These calculated values have been blurred a little, so none is exact

approximate HSE06 run on ordered Hf0.5Zr0.5O2 (Pc), carbon replacing oxygen complexed with yttrium replacing zirconium (CO–YZr), compositionally ordered alloy finished: charge-state transition level (+/-) referenced to the VBM = 3 eV